A fitted model's guesses for possibly hypothetical materials.

Within an ML model of the study of a defect (r²SCAN, against HSE06's band edges), silver on the magnesium site in BaMg2O3 (Immm, #71) (remark: further charges may be stable) is found to have a defect formation energy (DFE) with EF at the center of the band gap, under defect-favoring growth conditions of 0.75 eV.

Within ML-r²SCAN with HSE06 band edges, YCo2 on a ZnSe(110) substrate (remark: this method failed a lab check) is found to have a Schottky barrier Φn of 0.42 eV.